Wherever a method is named below, the value is a machine-learned estimate of what it would give, not a calculation or measurement. Some random noise has been added.

This section concerns an interface holding 1/4 ML of Cl between In(101) and MnP-type NiSi(011) (remark: this method has passed no lab check, and failed one on pairs that react), whose work of separation after relaxation in ML-predicted r2SCAN+rVV10 is about 1.2 J/m².
As for a monovacancy with four Se substituted in its first shell in Ge (Fd-3m), the total neutral-cluster binding energy with ML-predicted HSE06 comes out at 8.4 eV.
Property: interface segregation energy (lowest-energy interface site minus semiconductor bulk site); system: the Pt interstitial at the buried interface of PdGe-covered Si(111) (remark: an idealized interface); ML-predicted r2SCAN value: -1.4 eV.
The relaxed work of separation (impurity left on the energetically preferred surface) for the Ru(0001)/C-ended ζ-Fe2N-type W2C(110) interface after the addition of N at 10.0 atoms per nm² (remark: not checked against measurements), according to ML-predicted r2SCAN, is 2.5 J/m2.
We report the ML-predicted HSE06 pair binding energy (neutral charge states, negative if unbound) for the V_O defect adjacent to As occupying one Y site in bixbyite Y2O3 as 1.6 eV.
ML-predicted HSE06 | N substituting for C with As substituting for C as its nearest neighbour in SiC (P63mc) | neutral-state binding energy | about 1.3 eV
For the work of separation for an interface holding 6.0 atoms of B per square nanometre between Re(0001) and MgWO4(-111) (wolframite structure) (remark: this method failed a lab check: a work of adhesion's change between two substrates), the ML-predicted r2SCAN+rVV10 value is 1.5 J/m2.
With ML-predicted HSE06, the trap binding energy (last interstitial only, all species neutral, positive if trapped) for germanium containing an extra Mo atom between lattice sites attached to a dopant-vacancy complex of composition C3V is 4.40 eV.
Using ML-predicted HSE06, we find that the pairwise binding energy for Ag substituting for Si in the first coordination shell of Cd on the Si sublattice in SiGe (remark: all defects neutral) is about 0.50 eV.
The value we adopt for the ML-predicted HSE06 pair stabilization energy (energy saved by combining two neutral defects into a neutral complex) of interstitial Zr and interstitial Mn side by side in Ge (Fd-3m) is 2.0 eV.
As for the Bi(0001)/MgB-ended MgB2(10-14) (aluminium diboride structure) stack with O at 1/2 monolayer coverage between the layers (remark: this method has passed no lab check, and failed one on pairs that react), the relaxed work of separation (cost per unit area of detaching the film, with the impurity on the more favourable face) with ML-predicted r2SCAN+rVV10 comes out at about 0.5 J/m2.
As for the NiAl(110)/rutile-type MgF2(100) boundary decorated with 0.54 ML of O (remark: this method failed a lab check: a work of adhesion's change between two substrates), the work of separation after relaxation with ML-predicted r2SCAN+rVV10 comes out at 0.5 J/m².
Turning to interstitial Fe next to Sc at a site normally held by In in InP (F-43m), the ML-predicted HSE06 neutral-pair binding energy (positive when the pair is more stable than its separate neutral parts) amounts to 0.7 eV.
Method: ML-predicted HSE06; property: neutral complex binding energy; structure: one S atom adsorbed on the sheet captured by a vacancy on the S sublattice in monolayer MoS2; value: 4.69 eV.
